Estimated by a model fitted to DFT

zinc blende-structured SiC (110) with a Pt3Sn (111) overlayer
functional: ML-predicted r2SCAN+rVV10
remark: this method failed its lab check
work of separation: 3.28 J/m²